Machine-learning estimates, not calculations

compound	space group	case	method	remark	E_CBM - E(0/1+) [eV]
monoclinic ZrO2	P21/c	vacancy of O next to interstitial F	ML-HSE06	shallow levels aren't counted	1.03